Machine-learning estimates for materials that may not exist (not simulated directly)

At the ML-r2SCAN+U level, the (10-1) surface of Lu2Bi2Te2O9Cl2 in P1, triclinic shows a surface energy of 0.5 J/m^2.

At the ML-DFT-r2SCAN level, the (10-1) surface of LiBa3Pb3 in C2/m shows an electron work function of 2.5 eV.

According to ML-DFT-r2SCAN, Mn8H8BrF7 in P4/nmm, tetragonal has an E_f of -1.4 eV/atom.

At the ML-r2SCAN+U+rVV10 level, RbTlMnCl4 in P2_1/m, monoclinic shows an E_f of -1.7 eV/atom.

At the ML-r2SCAN+U level, K2LaMn2F10 in C2/c, monoclinic shows an electron effective mass of 10 m0.

At the ML-DFT-r2SCAN level, Nd4ZnCuO8 in R3m, rhombohedral (300 K) shows a phonon thermal conductivity of the isotopically pure crystal of 2.3 W/m·K.

At the ML-DFT-r2SCAN level, the (210) surface of ScAlN2 in Pna21 shows a surface energy of 1.9 J/m^2.

According to ML-HSE06 on a learned potential's paths, interstitial boron diffusion in BRu2O6 in P-31m, trigonal (ion charge: 2, path: the easiest) has an E_m of 1.6 eV.

According to ML-r2SCAN+rVV10, Fr2CuTaS4 in Fddd has an effective hole mass of 3.2 m0.

At the ML-DFT-r2SCAN level, TaFeCoIn in C2 shows an estimated band gap of 0.0 eV.

At the ML-r2SCAN+rVV10 level, a film of cubic CsPbBr3(100) on cubic Cu(111), fit 4 (remark: this method failed a lab check) shows a work of separation per unit area of 0.9 J/m^2.

According to ML-DFT-HSE06, Sr5Ca3Th5P2 in Pc, monoclinic has an E_f of -0.3 eV/atom.

According to ML-r2SCAN0, AuH2O2F2·HF in P-1, triclinic has an E_f of -1.2 eV/atom.

According to ML-r2SCAN+rVV10, Fm-3m Ag(111) on P21/c Ba2TiO4(001) (remark: this method failed a lab check) has a work of separation per unit area of 0.5 J/m^2.

At the ML-r2SCAN+rVV10 level, C10H12NaF4N2NbO3 in Cmme shows an effective hole mass of 5 m0.

According to ML-DFT-r2SCAN, glassy As41Ge37Si22 (remark: a learned potential made the glass) has a static k value of 18.

At the ML-r2SCAN and HSE06 level, MnAg6Ge3S10 in P2_1/c, monoclinic shows a clamped-ion dielectric permittivity ε(∞) of 6.0.

According to ML-r2SCAN+rVV10 with HSE06 band edges, Ag(111) on CeO2(111) (fluorite structure) has a Schottky barrier height for electrons of 0.8 eV.

At the ML-HSE06 with spin–orbit coupling level, the GaAs0.5Sb0.5–In0.6875Al0.1875Ga0.125As0.8125Sb0.1875 heterointerface on a (001) In0.425Ga0.575As substrate (remark: this method failed a lab check) shows an E_v(first layer) - E_v(second layer) of 0.2 eV.

According to ML-DFT-r2SCAN, α-Ga2O3(0001) with a LaPt5 overlayer has an interface energy per unit area of 0.5 J/m^2.

According to ML-DFT-r2SCAN, K3Zr(SO4)F5·H2O in P2_1/c, monoclinic has an effective hole mass of 40 m0.

At the ML-DFT-r2SCAN level, Hf6Co5Cu in Immm shows an incompressibility of 152 GPa.

According to ML-DFT-r2SCAN, InGe3N5 in Pc, monoclinic has an incompressibility of 144 GPa.

At the ML-r2SCAN+rVV10 with HSE06 band edges level, a potassium atom occupying a barium lattice site (K_Ba) in BaSnS3 in Pnma, orthorhombic (in the growth environment that most promotes this defect) (remark: further charges may be stable) shows a formation energy with the Fermi level at midgap of 0.4 eV.

According to ML-DFT-r2SCAN, Bi2W3O10(TeO3)2 in C2/c, monoclinic has a modulus of rigidity (G) of 39 GPa.

According to ML-DFT-r2SCAN, CsUO2(NO3)3 in R-3c has a static dielectric constant κ of 4.8.

At the ML-DFT-r2SCAN level, GdYGa18B4N24 in P1 shows an estimated band gap of 2.3 eV.

At the ML-DFT-HSE06 level, a lanthanum atom occupying a calcium lattice site (La_Ca) in SrCa2O3 in P-3m1, trigonal (remark: further charges may be stable) shows a (+/0) donor level above the valence band of 5.1 eV.

At the ML-r2SCAN+rVV10 level, the (211) surface of AuCuMgPbTe4 in I-4 shows a surface energy of 0.4 J/m^2.

At the ML model of a dielectric-dependent hybrid with spin–orbit coupling level, the β-Al0.25In0.5Ga1.25O3–β-AlIn0.25Ga0.75O3 heterointerface on a (−201) β-Ga2O3 substrate (remark: this method failed a lab check) shows an E_v(first layer) - E_v(second layer) of 0.4 eV.

According to ML-DFT-r2SCAN, BP(110) with a PtSn2 overlayer has an interface energy per unit area of 1.6 J/m^2.

At the ML-DFT-r2SCAN level, amorphous SiO2/HfO2 with an oxide layer of 75% Zr and 25% Li (remark: a learned potential made the glass; this method failed a lab check; the HfO2 is largely crystalline) shows a V_th shift of -0.36 V.